# A fitted model's guesses for possibly hypothetical materials (not first-principles results)

LuSb24As7S48 (space group Cm, #8) / ML-DFT-r2SCAN (remark: without LO-TO splitting) / highest-frequency Γ mode without LO–TO splitting 381 1/cm